Surrogate-model predictions

According to ML-estimated r2SCAN+rVV10, a Hf5Te4(100)/CuGaS2(110) junction (remark: this method failed a lab check: work of separation) has a work of separation of 1.06 J/m². At the ML-estimated r2SCAN+rVV10 level, a Pt3Ge(112)/NiAl(110) junction shows a work of separation of 3.47 J/m². At the ML-estimated r2SCAN+rVV10 level, a Nb3Pt(111)/LuMg(100) junction shows a work of separation of 3.75 J/m². At the ML-estimated r2SCAN+rVV10 level, P21/c NdS2(010) on F-43m TiPtGe(100) shows a work of separation of 1.76 J/m². At the ML-estimated r2SCAN+rVV10 level, Fm-3m Pt(111) on Fdd2 Y3Ge5(010) shows a work of separation of 3.43 J/m². At the ML-estimated r2SCAN+rVV10 level, Pt3Sn(111) on TaN-ended Ta2N(−12−11) (ε-Fe2N structure) (remark: this method has passed no lab check, and failed one on pairs that react) shows a work of separation of 3.87 J/m². At the ML-estimated r2SCAN+rVV10 level, a ScPt3(111)/AlPO4(0001) junction (remark: this method failed a lab check: work of separation) shows a work of separation of 1.73 J/m². According to ML-estimated r2SCAN+rVV10, a Zr(10-10)/Bi12GeO20(100) junction (remark: this method failed a lab check: work of separation) has a work of separation of 4.34 J/m². According to ML-estimated r2SCAN+rVV10, an OsSb2(010)/ScPO4(100) junction has a work of separation of 0.46 J/m². At the ML-estimated r2SCAN+rVV10 level, a Ta4N5(001)/InTe(100) junction shows a work of separation of 1.18 J/m². At the ML-estimated r2SCAN+rVV10 level, P63/mmc Zr(0001) on Pnma Cr3C2(101) shows a work of separation of 4.83 J/m². At the ML-estimated r2SCAN+rVV10 level, a W2B(001)/FePt(001) junction shows a work of separation of 6.6 J/m². At the ML-estimated r2SCAN+rVV10 level, Fm-3m Pd(111) on Pnma PtGe(001) shows a work of separation of 3.32 J/m². At the ML-estimated r2SCAN+rVV10 level, a LaFeO3(100)/InSb(110) junction shows a work of separation of 0.74 J/m². According to ML-estimated r2SCAN+rVV10, a HfRu(110)/YGa2(0001) junction has a work of separation of 3.12 J/m². According to ML-estimated r2SCAN+rVV10, a LuIr2(110)/Nb5Te4(100) junction has a work of separation of 1.65 J/m².